Formula	Method	Remark	Static dielectric constant
amorphous Sn57Zn24Mg19 oxide	ML-r²SCAN	a learned potential made the glass	14.0